Estimated by a model fitted to DFT

We ran ML-estimated r2SCAN+rVV10 on Fm-3m Au(110) on P63/mmc Mg(10-10) and found that its ideal work of separation (W$_{sep}$) is 2.76 J m⁻².

We ran ML-estimated r2SCAN+rVV10 on I4/mmm In(001) on I41/a SrAu2O4(110) (remark: this method failed a lab check: work of separation) and found that its ideal work of separation (W$_{sep}$) is 2.76 J m⁻².

We ran ML-estimated r2SCAN+rVV10 on a RuAl(110) (Pm-3m)/Nb(110) (Im-3m) junction and found that its ideal work of separation (W$_{sep}$) is 4.74 J m⁻².

When a VNi$_{3}$(101) (I4/mmm)/OsSb$_{2}$(010) (Pnnm) junction is calculated with ML-estimated r2SCAN+rVV10 (remark: this method failed a lab check: work of separation), the ideal work of separation (W$_{sep}$) is 3.15 J m⁻².

When a TaB(001) (Cmcm)/Ca$_{2}$Si(100) (Pnma) junction is calculated with ML-estimated r2SCAN+rVV10 (remark: this method failed a lab check: work of separation), the ideal work of separation (W$_{sep}$) is 2.11 J m⁻².

When a TeO$_{3}$(0001) (R-3c)/BeSiN$_{2}$(100) (Pna2$_{1}$) junction is calculated with ML-estimated r2SCAN+rVV10, the ideal work of separation (W$_{sep}$) is 3.18 J m⁻².

We ran ML-estimated r2SCAN+rVV10 on a V$_{3}$Sb(110) (Pm-3n)/BaHfN$_{2}$(001) (P4/nmm) junction (remark: this method failed a lab check: work of separation) and found that its ideal work of separation (W$_{sep}$) is 2.58 J m⁻².

We ran ML-estimated r2SCAN+rVV10 on C2/m CuAl(001) on Pca21 PtGeSe(100) (remark: this method failed a lab check: work of separation) and found that its ideal work of separation (W$_{sep}$) is 1.91 J m⁻².

When a HoTe(100) (Fm-3m)/SnO$_{2}$(110) (P4$_{2}$/mnm) junction is calculated with ML-estimated r2SCAN+rVV10 (remark: this method failed a lab check: work of separation), the ideal work of separation (W$_{sep}$) is 1.86 J m⁻².

We ran ML-estimated r2SCAN+rVV10 on a Sn(100) (I4$_{1}$/amd)/Nb$_{21}$S$_{8}$(100) (I4/m) junction and found that its ideal work of separation (W$_{sep}$) is 2.18 J m⁻².

When a HoTl(110) (Pm-3m)/Ti$_{5}$Te$_{4}$(110) (I4/m) junction is calculated with ML-estimated r2SCAN+rVV10, the ideal work of separation (W$_{sep}$) is 1.2 J m⁻².

When a CaCN$_{2}$(01-12) (R-3m)/ErNiSb(110) (F-43m) junction is calculated with ML-estimated r2SCAN+rVV10, the ideal work of separation (W$_{sep}$) is 0.83 J m⁻².

When a NdZn(100) (Pm-3m)/W(100) (Im-3m) junction is calculated with ML-estimated r2SCAN+rVV10, the ideal work of separation (W$_{sep}$) is 3.98 J m⁻².

We ran ML-estimated r2SCAN+rVV10 on a ZrO$_{2}$(001) (P4$_{2}$/nmc)/Cu$_{2}$ZnSnS$_{4}$(100) (I-4) junction and found that its ideal work of separation (W$_{sep}$) is 0.53 J m⁻².

We ran ML-estimated r2SCAN+rVV10 on P-6m2 TaN(10-10) on Fdd2 PdF4(010) (remark: this method failed a lab check: work of separation) and found that its ideal work of separation (W$_{sep}$) is 4.15 J m⁻².

When Fm-3m Pt(100) on P-3m1 SiTe2(01-11) is calculated with ML-estimated r2SCAN+rVV10, the ideal work of separation (W$_{sep}$) is 2.92 J m⁻².

We ran ML-estimated r2SCAN+rVV10 on an Y$_{2}$Ge$_{2}$O$_{7}$(100) (P4$_{3}$2$_{1}$2)/CuAlO$_{2}$(01-12) (R-3m) junction and found that its ideal work of separation (W$_{sep}$) is 0.97 J m⁻².

We ran ML-estimated r2SCAN+rVV10 on the Cu$_{3}$Au(111)/rutile-type SnO$_{2}$(101) interface (remark: this method failed a lab check: a work of adhesion's change between two substrates) and found that its separation work is 1.82 J m⁻².

When a Mn$_{2}$Au(103) (I4/mmm)/Cr$_{3}$C(011) (Pnma) junction is calculated with ML-estimated r2SCAN+rVV10, the ideal work of separation (W$_{sep}$) is 3.85 J m⁻².

When a SrGa$_{4}$(103) (I4/mmm)/FeAl$_{6}$(100) (Cmcm) junction is calculated with ML-estimated r2SCAN+rVV10, the ideal work of separation (W$_{sep}$) is 1.51 J m⁻².

We ran ML-estimated r2SCAN+rVV10 on Pnma Nb2C(100) on Fddd Ag2SeO4(001) (remark: this method failed a lab check: work of separation) and found that its ideal work of separation (W$_{sep}$) is 4.22 J m⁻².

When a KAlF$_{4}$(001) (P4/mbm)/CaSO$_{4}$(010) (Cmcm) junction is calculated with ML-estimated r2SCAN+rVV10, the ideal work of separation (W$_{sep}$) is 0.19 J m⁻².

We ran ML-estimated r2SCAN+rVV10 on a Na(100) (Im-3m)/InN(11-20) (P6$_{3}$mc) junction (remark: this method failed a lab check: work of separation) and found that its ideal work of separation (W$_{sep}$) is 1.22 J m⁻².

We ran ML-estimated r2SCAN+rVV10 on the W(110)/baryte-type BaSO$_{4}$(100) interface (remark: this method failed a lab check: a work of adhesion's change between two substrates) and found that its separation work is 0.74 J m⁻².

We ran ML-estimated r2SCAN+rVV10 on a BaI$_{2}$(001) (Pnma)/InSe(0001) (R3m) junction and found that its ideal work of separation (W$_{sep}$) is 0.2 J m⁻².

We ran ML-estimated r2SCAN+rVV10 on a TiSb$_{2}$(110) (I4/mcm)/AuSn$_{4}$(010) (Ccce) junction and found that its ideal work of separation (W$_{sep}$) is 0.99 J m⁻².

When the CuPd(110)/rock salt-type VC(110) interface is calculated with ML-estimated r2SCAN+rVV10 (remark: this method has passed no lab check, and failed one on pairs that react), the separation work is 3.91 J m⁻².

When Pm-3m TiIr3(111) on Pm-3m PrHg(111) is calculated with ML-estimated r2SCAN+rVV10, the ideal work of separation (W$_{sep}$) is 3.31 J m⁻².

When a Ta$_{2}$B(211) (I4/mcm)/BaNb$_{4}$O$_{6}$(100) (P4/mmm) junction is calculated with ML-estimated r2SCAN+rVV10, the ideal work of separation (W$_{sep}$) is 3.34 J m⁻².

When Pd(111) on CaWO4(112) (scheelite structure) is calculated with ML-estimated r2SCAN+rVV10 (remark: this method failed a lab check: a work of adhesion's change between two substrates), the separation work is 0.8 J m⁻².

We ran ML-estimated r2SCAN+rVV10 on a LaRu$_{2}$(100) (Fd-3m)/SrTiO$_{3}$(100) (Pm-3m) junction (remark: this method failed a lab check: work of separation) and found that its ideal work of separation (W$_{sep}$) is 2.47 J m⁻².

When the AgMg(110)/fluorite-type CaF$_{2}$(111) interface is calculated with ML-estimated r2SCAN+rVV10 (remark: this method failed a lab check: a work of adhesion's change between two substrates), the separation work is 0.56 J m⁻².